ML-DFT-r2SCAN predicts that a neutral Be vacancy in CaBe5P4 [R3m] (Be-rich) has a formation energy of 0.94 eV.
ML-DFT-r2SCAN predicts that Hf2NbSi2 [P4/mbm] has a rigidity modulus of 117 GPa.
ML-r2SCAN+rVV10 predicts that Fm-3m Ni(111) on P4/mcc NbTe4(100) (remark: this method failed a lab check) has a work of separation W_sep of 1.59 J m⁻².
ML-DFT-r2SCAN predicts that Sc4PdCu2In [R-3m] has a formation energy of -0.48 eV/atom.
ML-DFT-r2SCAN gives Ca5Ga7Ni2As3Au3 [R-3m] a formation energy of -0.72 eV/atom.
ML-DFT-r2SCAN gives LaMgSn2 [Pnma] a bulk modulus of 53 GPa.
ML-r2SCAN+rVV10 gives glassy (Al$_2$O$_3$)$_{0.818}$(ZrO$_2$)$_{0.182}$ (remark: a learned potential made the glass) a density ρ of 3.47 g cm⁻³.
ML-DFT-r2SCAN gives Zn3MnVN4 [P-4] a rigidity modulus of 57 GPa.
ML-DFT-r2SCAN predicts that TaSi3 on amorphous HfO2 with 4.5 O/nm² between them (remark: a learned potential made the glass) has an unrelaxed work of separation of 2.94 J m⁻².
ML-r2SCAN+rVV10 gives ML PdS2 on a Co(10-10) electrode an unrelaxed work of separation W_sep of 2.86 J m⁻².
ML-DFT-r2SCAN predicts that Bi3VO7 [P-1] has an effective mass of holes of 3.6 m_0.
ML-r2SCAN+rVV10 predicts that Fr3KS2Cl8 [I4/mmm] has an effective mass of electrons of 1.33 m_0.